AlGaSb (Al fraction 0.6875)/AlAsSb (Sb fraction 0.3125) heterostructure grown on InP(001) by ML-HSE06 with spin–orbit coupling (remark: this method failed a lab check) -> electron barrier from the first layer into the second -0.16 eV
Hf (space group P63/mmc), dilute-limit Rh incorporation by ML-r²SCAN -> heat of solution from its element -0.20 eV
Sc15MoAs8 (space group P63mc) by ML-r²SCAN -> estimated band gap 0.00 eV
a-SiO2/a-HfO2 heterostructure with a ternary oxide interlayer of 75 cation% B and 25 cation% V by ML-r²SCAN (remark: a learned potential made the glass; this method failed a lab check; the HfO2 is largely crystalline) -> threshold shift -0.163 V
ZrO2 (space group P21/c), Hf_Zr by an ML model of the study of a defect (r²SCAN, against HSE06's band edges) (remark: further charges may be stable) -> defect's formation energy in mid-gap, under the growth that favours it -0.10 eV
CaNiSi2O6 clinopyroxene by ML-r²SCAN+U -> hole mass 7.4 m_e
LiRaCl3 (space group Pnma) by ML-r²SCAN and r²SCAN+rVV10 -> static dielectric constant 10.2
amorphous As39Si11Ga13Te37 by ML-r²SCAN+D3 (remark: a learned potential made the glass) -> formation energy -0.02 eV/atom
TiRu gate on ZrO2 by ML-r²SCAN (remark: a learned potential made the glass) -> unrelaxed work of separation 3.46 J/m²
Ti6Mn2NiN6 (space group Cmcm) by ML-r²SCAN -> shear modulus 151 GPa
crystalline Ta3HfN4 on amorphous HfSiO4 by ML-r²SCAN (remark: a learned potential made the glass; this method failed a lab check) -> effective work function 4.83 eV
YMoAs2 (space group P4/nmm), (001) surface by ML-RPBE -> adsorption energy of OOH by RPBE 2.75 eV
Mg2ScSiAu3O10 (space group P-1) by ML-r²SCAN+rVV10 -> formation energy -1.92 eV/atom
Sc4CoRh3 (space group P4/mmm), (100) surface by ML-r²SCAN -> work function 3.64 eV
In0.5Ga0.5P/Zn0.9375Mg0.0625Se on Al0.0625Ga0.9375As(110) by ML-HSE06 with spin–orbit coupling (remark: this method failed a lab check) -> hole barrier from the first layer into the second 0.52 eV
rhombohedral As(0001)/rhombohedral Te4O9(0001) stack by ML-r²SCAN+rVV10 with HSE06 band edges (remark: this method failed a lab check) -> electron barrier 0.52 eV